Q: What does ML-PBEsol give for the Hf-Ta-Ir-Pt compound Hf3Ta2Ir2Pt4 in R-3m?
A: The estimated VBM–CBM gap is 0.00 eV.

Task: estimate the ML-r²SCAN result for mercury cobalt titanium oxide (Hg2CoTiO6) in P2_1/c.
Answer: estimated VBM–CBM gap 0.30 eV